C16H6SN10 [P21/c]; ML-r2SCAN+rVV10 shifted to the HSE06 gap; V$_{d}$ 8.7
TlMo6Au17 [P-3m1]; ML-r2SCAN+U; relative change in magnetic moment per unit volumetric strain, (dM/M)/(dV/V) 3.13
Co2 Ga1 Sb1 Sc2 [I$\bar{4}$2d]; ML-DFT (r2SCAN); theoretical minimum κ$_{L}$ 1.02 W m-1 K-1
Ag4 Al2 Ba1 Se4 Si1 Te4 [P1]; ML-DFT (r2SCAN); maximum k_t² 1.86 %